Rough figures, taken from calculations and perturbed at random.

In the case of O-site F neighboring the O self-interstitial in HfZrO₄ (hafnium zirconate) (Pc, chemically ordered alloy) (remark: the host may rearrange around F_O–O_i(+1); the host may rearrange around F_O–O_i(0)), the metastable (0/+) charge transition level above the VBM from approximate r²SCAN is about 1.51 eV.
The entry for Hf-site Sr neighboring Hf-site Ta in HfZrO₄ (hafnium zirconate) (Pc, chemically ordered alloy) records the approximate r²SCAN metastable (4−/3−) charge transition level above the VBM as about 4.48 eV.
For N-site P neighboring a F interstitial in alpha-gallium mononitride, the metastable (0/+) charge transition level above the VBM expected from approximate r²SCAN is about 1.48 eV.
Note on Hf-site Ba neighboring Hf-site Lu in monoclinic hafnium(IV) oxide (remark: the host may rearrange around Ba_Hf–Lu_Hf(-1)): metastable (2−/−) charge transition level above the VBM with approximate HSE06 is 2.28 eV.
Question: For O-site N neighboring O-site N in A-lanthanum sesquioxide (remark: the host may rearrange around N_O–N_O(+8); N_O–N_O(+8) may not be converged; a level of N_O–N_O may be missing), what is the metastable (7+/8+) charge transition level above the VBM in approximate HSE06? Answer: 1.3 eV.
Our approximate r²SCAN estimate of the metastable (3−/2−) charge transition level above the VBM for Al on Hf's site next to W on Hf's site in HfZrO4 (Pc, an ordered alloy) is about 4.1 eV.
System: Ge on Si's site next to interstitial H in 4H-SiC (P63mc); functional: approximate r²SCAN; metastable (−/0) charge transition level above the VBM: 1.0 eV.
System: Cd-site Ag neighboring Te-site P in zinc-blende cadmium(II) telluride (F-43m) (remark: the host may rearrange around Ag_Cd–P_Te(0); a lower state of Ag_Cd–P_Te(+1) may be missing); functional: approximate r²SCAN; metastable (0/+) charge transition level above the VBM: about -0.4 eV.
For N on O's site next to a vacancy of Mg in MgO (Fm-3m) (remark: N_O–v_Mg(+3) can rearrange into a lower defect; N_O–v_Mg can rearrange into a lower defect), the metastable (3+/4+) charge transition level above the VBM expected from approximate HSE06 is about 0.1 eV.
In the approximate r²SCAN description of Si-site Al neighboring O-site N in ZrSiO₄ (zirconium(IV) silicate) (I4₁/amd), the metastable (0/+) charge transition level above the VBM is about 0.86 eV.
For the metastable (−/0) charge transition level above the VBM of N on O's site in monoclinic ZrO2 (P21/c), approximate HSE06 yields about 2.12 eV.
For an O interstitial in beta-trisilicon tetranitride (remark: the host may rearrange around O_i(-2)), the metastable (2−/−) charge transition level above the VBM at the approximate HSE06 level of theory is about 2.3 eV.
Applied to Ti-site Mg neighboring a H interstitial in antiferrodistortive strontium titanium trioxide (remark: sensitive to the host's soft mode; the perfect host can distort, which the reference lacks), approximate HSE06 gives the metastable (−/0) charge transition level above the VBM as about 0.00 eV.
Approximate r²SCAN puts the metastable (2−/−) charge transition level above the VBM for Si-site B neighboring a N vacancy in Si₂N₂O (disilicon dinitride oxide) (Cmc2₁) (remark: B_Si–v_N can rearrange into a lower defect) at 4.30 eV.
Entry for B on Si's site next to interstitial O in β-Si3N4 (P63/m) (remark: the host may rearrange around B_Si–O_i(-3); B_Si–O_i can rearrange into a lower defect): approximate r²SCAN metastable (3−/2−) charge transition level above the VBM = about 1.92 eV.
